Approximate values: calculated results with some random noise added.

Method: approximate r2SCAN; property: highest saddle-point energy for solute jumps; structure: nitrogen-vacancy-assisted migration of nitrogen-site phosphorus in hexagonal BN (singly positive); value: about 4.8 eV.
System: hafnium-vacancy-assisted migration of hafnium-site strontium in polar orthorhombic HfO2 (net charge -6); functional: approximate HSE06; highest saddle-point energy for solute jumps: about 2.8 eV.
For reference, the approximate HSE06 highest saddle-point energy for solute jumps for silicon-vacancy-assisted migration of silicon-site nitrogen in 3C-SiC (singly positive, unpaired electrons: 2) (remark: In r2SCAN a form with the empty site further from the guest, or the host further rearranged, lies up to 0.4 eV below the lowest compact form; In r2SCAN the search met a form with two or more host atoms on other elements' sites, 6.0 eV under the path's top; The r2SCAN search in 128 sites also met a path whose top is at only about 4.5 eV) is about 5.30 eV.
The approximate r2SCAN value of the highest saddle-point energy for solute jumps for nickel-vacancy-assisted migration of nickel-site zinc in orthorhombic NiSi is about 2.3 eV.
For tantalum-vacancy-assisted migration of tantalum-site cobalt in WC-type TaN, the highest saddle-point energy for solute jumps at the approximate r2SCAN level of theory is about 1.54 eV.
Approximate HSE06 predicts the highest saddle-point energy for solute jumps for scandium-vacancy-assisted migration of scandium-site gallium in bixbyite Sc2O3 (triply negative) to be about 1.2 eV.
Our approximate r2SCAN estimate of the highest saddle-point energy for solute jumps for Ni migration by the vacancy mechanism in Cu (Fm-3m, fcc, on Cu's site, paired with a vacancy of Cu) is about 1.16 eV.
